Machine-learning estimates, not calculations

When a complex of strontium at the indium position and chlorine at the oxygen position (SrIn–ClO) in c-In2O3 is calculated with estimated HSE, the binding energy of the complex (positive = bound) for Cl(O)^{+} + Sr(In)^{+} -> (Cl(O)-Sr(In))^{2+} is 0.09 eV.

We ran ML-predicted HSE on diffusion of germanium-site iron via germanium vacancies in rutile GeO2 (-5 charge state) and found that its migration barrier is 2.41 eV.

When a complex of interstitial nitrogen and tantalum at the gallium position (N(i)–Ta(Ga)) in GaAs is calculated with estimated HSE (remark: shallow levels aren't counted), the acceptor level (0/-) below Ec is 0.14 eV.

When Ti migration by the interstitial mechanism in SiC [P63mc] (4H, charge +4) is calculated with ML-predicted r²SCAN, the migration barrier is 2.59 eV.

When a complex of interstitial nitrogen and interstitial chromium (N(i)–Cr(i)) in m-HfO2 is calculated with surrogate HSE, the binding energy of the complex (positive = bound) for Cr(i)^{3+} + N(i)^{+} -> (Cr(i)-N(i))^{4+} is -0.21 eV.

When a complex of an oxygen vacancy and yttrium at the gallium position (VO–YGa) in beta-Ga2O3 [C2/m, No. 12] is calculated with surrogate HSE (remark: shallow levels aren't counted), the transition level (2+/0) above Ev is 2.87 eV.

We ran ML-predicted r²SCAN on diffusion of silicon-site lutetium via silicon vacancies in C54 TiSi2 and found that its migration barrier is 1.92 eV.

When Ag on Ga's site next to Be on In's site in InGaZnO4 [P2/m] (an ordered alloy) is calculated with ML-predicted HSE, the binding energy of the complex (positive = bound) for neutral defects is 0.91 eV.

When a complex of zirconium at the silicon position and yttrium at the silicon position (ZrSi–YSi) in α-quartz SiO2 is calculated with surrogate HSE, the binding energy of the complex (positive = bound) for neutral defects is 0.42 eV.

When a complex of interstitial iron and a platinum substitutional (Fe(i)–Pt(Si)) in Si is calculated with surrogate HSE, the binding energy of the complex (positive = bound) for Pt(Si)^{0} + Fe(i)^{+} -> (Pt(Si)-Fe(i))^{+} is 0.71 eV.

We ran ML-HSE on a complex of tungsten at the zirconium position and cadmium at the hafnium position (WZr–CdHf) in ordered Hf0.5Zr0.5O2 [Pc, No. 7] (compositionally ordered alloy) (remark: shallow levels aren't counted) and found that its double acceptor level (-/2-) below Ec is 1.64 eV.

We ran ML-predicted HSE on As on Ga's site next to O on N's site in wurtzite GaN [P63mc] and found that its binding energy of the complex (positive = bound) for EF at midgap is -0.94 eV.

When a complex of zirconium at the aluminum position and scandium at the aluminum position (ZrAl–ScAl) in AlN is calculated with surrogate HSE (remark: shallow levels aren't counted), the acceptor level (0/-) above Ev is 5.01 eV.

We ran ML-predicted HSE on a complex of manganese at the aluminum position and arsenic at the aluminum position (MnAl–AsAl) in corundum (Al2O3) and found that its binding energy of the complex (positive = bound) for EF at the VBM is -1.43 eV.

We ran estimated r²SCAN on Ga migration by the interstitial mechanism in ZnO [P63mc] (wurtzite, charge +1) and found that its migration barrier is 0.71 eV.

When Ba on B's site next to Y on B's site in BN [F-43m] is calculated with surrogate HSE (remark: shallow levels aren't counted), the acceptor level (0/-) below Ec is 3.23 eV.

When a complex of interstitial iron and aluminum at the tungsten position (Fe(i)–Al(W)) in 2H-WS2 is calculated with estimated HSE (remark: shallow levels aren't counted), the acceptor level (0/-) above Ev is 0.09 eV.

We ran ML-r²SCAN on La(i) migration in tetragonal ZrO2 (+3 charge state) and found that its migration barrier is 2.27 eV.

We ran ML-HSE on a complex of interstitial potassium and yttrium at the magnesium position (K(i)–Y(Mg)) in MgO and found that its binding energy of the complex (positive = bound) for EF at the VBM is -0.44 eV.

When diffusion of gallium-site manganese via gallium vacancies in GaSb (-3 charge state) is calculated with ML-predicted r²SCAN, the migration barrier is 1.79 eV.

When Cr(i) migration in ordered zincblende Si0.5Ge0.5 (neutral) is calculated with ML-predicted r²SCAN, the migration barrier is 0.8 eV.

We ran surrogate HSE on Cd on Ge's site next to In on Ge's site in diamond-cubic Ge [Fd-3m] and found that its binding energy of the complex (positive = bound) for Cd(Ge)^{2-} + In(Ge)^{-} -> (Cd(Ge)-In(Ge))^{3-} is -0.93 eV.

We ran ML-HSE on a complex of cadmium at the silicon position and calcium at the silicon position (CdSi–CaSi) in beta-Si3N4 and found that its binding energy of the complex (positive = bound) for Ca(Si)^{-} + Cd(Si)^{2-} -> (Ca(Si)-Cd(Si))^{3-} is -0.52 eV.